ML estimates for possibly hypothetical materials (not calculations):

Calculations on orthorhombic ZrHf2N4 (Pbam, orthorhombic) with ML-r2SCAN yield an enthalpy of formation of -1.86 eV/atom.

Calculations on GdAlO3(001) [Pnma] grown on SrN6(011) [Fddd] with ML-r2SCAN+rVV10 with HSE06 band edges (remark: 4f levels left out) yield a VBM of GdAlO3 relative to SrN6 of -0.24 eV.

With ML-r2SCAN, we obtain for the (10-14) surface of rhombohedral CeLiS2 (R-3m, rhombohedral) a valence band maximum below the vacuum level of 3.47 eV.

With ML-r2SCAN+rVV10, we obtain for monolayer SnSe on TiTe2 a W_ad (unrelaxed) of 0.36 J/m2.

Calculations on tetragonal MnWTa2 (P4/mmm, tetragonal) with ML-r2SCAN yield a bulk modulus K of 246 GPa.

With ML-r2SCAN+rVV10, we obtain for orthorhombic Lu2S2BrCl (Pmm2, orthorhombic) an electron effective mass of 0.75 m_e.

Calculations on Mg3Ni3PtO8 (R-3m) with ML-r2SCAN+U yield an electron effective mass of 1.01 m_e.

With ML-r2SCAN, we obtain for hexagonal AuAg3GaCs (P6/mmm, hexagonal) a room-temperature resistivity of 23.7 μΩ-cm.

Calculations on a-Sr26.8Ga9.6Ge7.5O56.1 with ML-r2SCAN with HSE06's shift (remark: a learned potential made the glass; this method failed a lab check) yield an estimated Tauc band gap of 4.17 eV.

Calculations on monolayer antimonene on Cu(111) with ML-r2SCAN+rVV10 with HSE06 band edges (remark: this method failed a lab check) yield an n-type barrier height of 0.69 eV.

With ML-r2SCAN, we obtain for orthorhombic PdCeSb2 (Pbca, orthorhombic) an estimated band-gap energy of 0.00 eV.

With ML-r2SCAN with HSE06 band edges, we obtain for the Sb self-interstitial (Sb(i)) in monoclinic BiSbO2S (P21/m, monoclinic) (remark: further charges may be stable) an ε(0/-) − E_v of 1.61 eV.

With ML-HSE06 with spin–orbit coupling, we obtain for Al0.375Ga0.625Sb/Al0.625Ga0.375Sb on AlSb(001) (remark: this method failed a lab check) a VBM of Al0.375Ga0.625Sb relative to Al0.625Ga0.375Sb of 0.13 eV.

With ML-r2SCAN, we obtain for orthorhombic PbSb2S4 (Pnma, orthorhombic) a m_h* of 1.07 m_e.

With ML-r2SCAN+D3, we obtain for amorphous gallium-silicon-arsenic-tellurium-selenium (11 at.% Ga, 13 at.% Si, 22 at.% As, 34 at.% Te and 20 at.% Se) (remark: a learned potential made the glass) a formation energy of -0.12 eV/atom.

Calculations on ML MoS2 covered by amorphous Ti0.8Si0.2O2 with ML-r2SCAN with hybrid band edges (remark: a learned potential made the glass; this method failed a lab check) yield an electron tunneling barrier of 0.72 eV.